Estimates for ideal, clean interfaces

Rh(001)/ZrO2(001) (tetragonal zirconia type) interface; ML-r2SCAN+rVV10 (remark: this method failed a lab check: a work of adhesion's change between two substrates); interface separation energy: 1.77 J/m2
HfMo2(100)/Ti3Ge(110) junction; ML-r2SCAN+rVV10; work of separation per unit area: 4.05 J/m2
I-42d SiO2(110) on P-31m PbSb2O6(10-11); ML-r2SCAN+rVV10; work of separation per unit area: 2.07 J/m2
Ti2O(0001)/ε-GaSe(0001) junction; ML-r2SCAN+rVV10 (remark: this method failed a lab check: work of separation); work of separation per unit area: 1.51 J/m2
TiC(100)/LaMg2(110) junction; ML-r2SCAN+rVV10; work of separation per unit area: 2.1 J/m2
P4/mmm NbRu(101) on I4/mmm MoSi2(001); ML-r2SCAN+rVV10; work of separation per unit area: 4.5 J/m2
Pd20Te7(11-20)/Ni3S2(21-31) junction; ML-r2SCAN+rVV10; work of separation per unit area: 1.44 J/m2
Ti5Se4(110)/HfC(100) junction; ML-r2SCAN+rVV10; work of separation per unit area: 1.49 J/m2